# Properties predicted by machine learning for materials that may not exist (not first-principles results)

We ran ML-r2SCAN+rVV10 on Rb₁₃Na₂Cu₃As₈Au₆ [R-3m] and found that its conduction-band effective mass is 0.40 m0.
When ZrC₄N₂H₁₆Cl₆ [Immm] is calculated with ML-r2SCAN+rVV10, the conduction-band effective mass is 10.5 m0.
When AuCs₄Se₂Br₁₀ [P-42m] is calculated with ML-r2SCAN+rVV10, the conduction-band effective mass is 2.36 m0.
We ran ML-r²SCAN on Fe₂CoS₃ [Amm2] and found that its conduction-band effective mass is 4.8 m0.
We ran ML-r2SCAN+rVV10 on TlNa₃K₂Br₆ [C2/m] and found that its conduction-band effective mass is 0.75 m0.
We ran ML-r²SCAN on Ca₉Na₂KAs₂P₄H₃ [P1] and found that its conduction-band effective mass is 1.29 m0.
We ran ML-r²SCAN on CrCaSiO₆ [Ibca] and found that its conduction-band effective mass is 5.8 m0.
When ScBiCaSe₄ [P2/m] is calculated with ML-r2SCAN+rVV10, the conduction-band effective mass is 0.62 m0.